Predictions of a model fitted to DFT for materials that may not exist (not simulated directly).

ML-r2SCAN with HSE06 band edges run on Nb3Ga2/6H-SiC(000-1) (remark: this method failed a lab check) finished: electron injection barrier = 1.44 eV
ML-r2SCAN with HSE06 band edges run on PtBi2/GaN(0001) (remark: this method failed a lab check) finished: electron injection barrier = 0.75 eV
ML-r2SCAN with HSE06 band edges run on Nb3Rh/Ge(110) (remark: this method failed a lab check) finished: electron injection barrier = 0.55 eV
ML-r2SCAN with HSE06 band edges run on ScNi2Ga/3C-SiC(100) (remark: this method failed a lab check) finished: electron injection barrier = 0.42 eV